According to ML-r2SCAN with HSE06 band edges, interstitial H in SrLaInO4 [Pca21] (in the growth that favours it most) (remark: further charges may be stable) has an E_form (E_F at midgap) of 0.60 eV.
At the ML-r2SCAN with HSE06 band edges level, a Mn-on-Ca substitution in tricalcium tellurate [#14] (in the growth that favours it most) (remark: further charges may be stable) shows an E_form (E_F at midgap) of 0.69 eV.
At the ML-r2SCAN with HSE06 band edges level, Zr on Y's site in YN [Fm-3m] (in the growth that favours it most) (remark: further charges may be stable) shows an E_form (E_F at midgap) of -0.93 eV.
At the ML-r2SCAN with HSE06 band edges level, a Ba-on-Ag substitution in stannite AZTS (in the growth that favours it most) (remark: further charges may be stable) shows an E_form (E_F at midgap) of 1.40 eV.